Machine-learning estimates, not calculations

Pm-3m ScPt(111) on top of P4mm BaTiO3(100) / surrogate r²SCAN+rVV10 (remark: this method failed a lab check: work of separation) / ideal work of separation 2.6 J/m^2